Estimated by a model fitted to DFT

At the estimated DFT-HSE06 level, a Ta atom occupying a W lattice site neighboring the Fe interstitial in 2H-WS2 shows a pair binding energy (energy released on pairing) for E_F at the CBM of 0.33 eV.

At the ML-predicted DFT-HSE06 level, a W atom occupying a Hf lattice site neighboring a W atom occupying a Hf lattice site in monoclinic HfO2 (P21/c) shows a pair binding energy (energy released on pairing) for (W_Hf–W_Hf)^+3 from W_Hf^+1 + W_Hf^+2 of -0.14 eV.

According to ML-predicted DFT-HSE06, Sc on In's site next to interstitial Be in bixbyite In2O3 (Ia-3) has a pair binding energy (energy released on pairing) for (Sc_In–Be_i)^+2 from Sc_In^0 + Be_i^+2 of 0.24 eV.

According to ML-estimated DFT-HSE06, a Sb atom occupying a Si lattice site neighboring the Cl interstitial in 4H-SiC (P63mc) has a pair binding energy (energy released on pairing) for neutral pair from neutral constituents of 2.03 eV.

According to surrogate DFT-HSE06, an In atom occupying an Al lattice site neighboring an In atom occupying an Al lattice site in wurtzite AlN (P63mc) has a pair binding energy (energy released on pairing) for E_F at midgap of -0.06 eV.

According to surrogate DFT-HSE06, a Ga atom occupying a Zr lattice site neighboring the Be interstitial in m-ZrO2 has a pair binding energy (energy released on pairing) for E_F at the CBM of 0.62 eV.

At the ML-predicted DFT-HSE06 level, an Y atom occupying a Sn lattice site neighboring a Zn atom occupying a Sn lattice site in rutile SnO2 (P42/mnm) shows a pair binding energy (energy released on pairing) for (Y_Sn–Zn_Sn)^-2 from Y_Sn^-1 + Zn_Sn^-1 of 0.25 eV.

According to surrogate DFT-HSE06, a Be atom occupying a Si lattice site neighboring a C atom occupying a Si lattice site in β-Si3N4 has a pair binding energy (energy released on pairing) for (Be_Si–C_Si)^-4 from Be_Si^-2 + C_Si^-2 of -1.3 eV.

According to estimated DFT-HSE06, a S atom occupying an As lattice site neighboring the Li interstitial in zinc-blende GaAs has a pair binding energy (energy released on pairing) for (S_As–Li_i)^+2 from S_As^+1 + Li_i^+1 of -0.44 eV.

At the ML-DFT-HSE06 level, a K atom occupying a Si lattice site neighboring a Si-site vacancy in alpha-quartz SiO2 shows a pair binding energy (energy released on pairing) for (K_Si–V_Si)^0 from K_Si^0 + V_Si^0 of 5.04 eV.

According to estimated DFT-HSE06, a B atom occupying a Zn lattice site neighboring a La atom occupying a Zn lattice site in sphalerite (ZnS) has a pair binding energy (energy released on pairing) for neutral pair from neutral constituents of 1.23 eV.

At the ML-estimated DFT-HSE06 level, As on Ga's site next to N on O's site in beta-Ga2O3 (C2/m) shows a pair binding energy (energy released on pairing) for (As_Ga–N_O)^+2 from As_Ga^+2 + N_O^0 of 0.28 eV.

According to ML-predicted DFT-HSE06, Ti on Si's site next to a vacancy of O in Si2N2O (Cmc21) has a pair binding energy (energy released on pairing) for (Ti_Si–V_O)^-1 from Ti_Si^-1 + V_O^0 of 1.24 eV.

At the ML-predicted DFT-HSE06 level, a B atom occupying a La lattice site neighboring a C atom occupying a La lattice site in hexagonal La2O3 shows a pair binding energy (energy released on pairing) for (B_La–C_La)^-7 from B_La^-2 + C_La^-5 of -0.14 eV.

According to ML-DFT-HSE06, an Al atom occupying a Sn lattice site neighboring a Hf atom occupying a Sn lattice site in romarchite (SnO) has a pair binding energy (energy released on pairing) for neutral pair from neutral constituents of 0.04 eV.

At the estimated DFT-HSE06 level, a substitutional Na impurity neighboring the C interstitial in Si-I shows a pair binding energy (energy released on pairing) for (Na_Si–C_i)^+1 from Na_Si^0 + C_i^+1 of 1.81 eV.

According to surrogate DFT-HSE06, a Ca atom occupying a Ge lattice site neighboring a N atom occupying an O lattice site in α-quartz GeO2 has a pair binding energy (energy released on pairing) for (Ca_Ge–N_O)^-2 from Ca_Ge^-2 + N_O^0 of -0.08 eV.

At the ML-predicted DFT-HSE06 level, a P-site vacancy neighboring the F interstitial in zinc-blende InP shows a pair binding energy (energy released on pairing) for (V_P–F_i)^+2 from V_P^+1 + F_i^+1 of 1.57 eV.

At the estimated DFT-HSE06 level, Ga on O's site next to interstitial Be in rhombohedral LaAlO3 (R-3c) shows a pair binding energy (energy released on pairing) for (Ga_O–Be_i)^-2 from Ga_O^-2 + Be_i^0 of 0.89 eV.

According to surrogate DFT-HSE06, a S atom occupying an O lattice site neighboring the Li interstitial in α-Al2O3 (R-3c) has a pair binding energy (energy released on pairing) for neutral pair from neutral constituents of 0.31 eV.

According to estimated DFT-HSE06, Ta on Ga's site next to interstitial Cu in wurtzite GaN (P63mc) has a pair binding energy (energy released on pairing) for (Ta_Ga–Cu_i)^+3 from Ta_Ga^+2 + Cu_i^+1 of -0.63 eV.

According to ML-DFT-HSE06, a Te atom occupying an O lattice site neighboring the Na interstitial in rock-salt MgO has a pair binding energy (energy released on pairing) for neutral pair from neutral constituents of 0.24 eV.

At the ML-estimated DFT-HSE06 level, the Fe interstitial neighboring the vanadium interstitial in C (Fd-3m) shows a pair binding energy (energy released on pairing) for (Fe_i–vanadium_i)^0 from Fe_i^0 + vanadium_i^0 of 2.81 eV.

According to surrogate DFT-HSE06, W on Al's site next to a vacancy of Al in zinc-blende AlAs (F-43m) has a pair binding energy (energy released on pairing) for (W_Al–V_Al)^+2 from W_Al^+2 + V_Al^0 of 1.03 eV.

At the ML-estimated DFT-HSE06 level, a Ga atom occupying a B lattice site neighboring an In atom occupying a B lattice site in h-BN shows a pair binding energy (energy released on pairing) for E_F at the VBM of 0.33 eV.

According to surrogate DFT-HSE06, a Be atom occupying a Zn lattice site neighboring a Ti atom occupying a Zn lattice site in wurtzite ZnO (P63mc) has a pair binding energy (energy released on pairing) for neutral pair from neutral constituents of 0.08 eV.

At the surrogate DFT-HSE06 level, a Ga atom occupying a Ca lattice site neighboring the H interstitial in cubic CaF2 shows a pair binding energy (energy released on pairing) for (Ga_Ca–H_i)^0 from Ga_Ca^+1 + H_i^-1 of 2.37 eV.